Machine-learning estimates, not calculations

Fm-3m Co2MnSi(111) on Fm-3m NiSi2(111) / estimated r²SCAN+rVV10 / work of interfacial separation 4.91 J m⁻²
NiGe(101)/La₂SiO₅(100) interface / estimated r²SCAN+rVV10 (remark: this method failed a lab check: work of separation) / work of interfacial separation 0.99 J m⁻²
HfH₂(101)/InGa₃N₄(010) [wurtzite (11-20)] interface / estimated r²SCAN+rVV10 (remark: this method failed a lab check: work of separation) / work of interfacial separation 2.37 J m⁻²
P63/mmc Hf2S(0001) on Fdd2 Y3Ge5(001) / estimated r²SCAN+rVV10 / work of interfacial separation 3.48 J m⁻²
hexagonal Co(101̄0)/NiSi₂(110) interface / estimated r²SCAN+rVV10 / work of interfacial separation 3.59 J m⁻²
ZrH₂(101)/PrB₆(111) interface / estimated r²SCAN+rVV10 / work of interfacial separation 2.05 J m⁻²
La(111) bonded to rock salt-type SrO(110) / estimated r²SCAN+rVV10 (remark: this method failed a lab check: a work of adhesion's change between two substrates) / work of separation (WoS) 1.63 J m⁻²
CuAu₃(100)/bcc W(110) interface / estimated r²SCAN+rVV10 / work of interfacial separation 4.07 J m⁻²
Ni(111)/Ti₃Se₄(112̄0) interface / estimated r²SCAN+rVV10 / work of interfacial separation 1.83 J m⁻²
Ba₂ZnN₂(001)/Ca₄Sb₂O(001) interface / estimated r²SCAN+rVV10 / work of interfacial separation 0.67 J m⁻²
MgPd(110)/Cu₂HgGeS₄(110) interface / estimated r²SCAN+rVV10 (remark: this method failed a lab check: work of separation) / work of interfacial separation 1.6 J m⁻²
NiB(111)/HoS(100) interface / estimated r²SCAN+rVV10 / work of interfacial separation 1.92 J m⁻²